# Output of a DFT surrogate for known or invented materials (not simulated directly)

Al and Ni on each other's sites in Hf3NiAl2O (Fd-3m) (charge: 0) was studied in ML-r²SCAN, where its formation energy of a close antisite pair equals 1.4 eV. Within ML-HSE06, the SnC2O4 (11-1) surface (C2/c) (from the bulk band edges) is found to have an ionization potential of 6.8 eV. A neutral In vacancy (V_In) in InLiSe2 (R-3m) (indium chemical potential at its upper limit) was studied in ML-r2SCAN+rVV10, where its defect formation energy equals 4.0 eV. C6H6OS4 (Cc) was studied in ML-r2SCAN+rVV10, where its hole mass equals 7 m_0.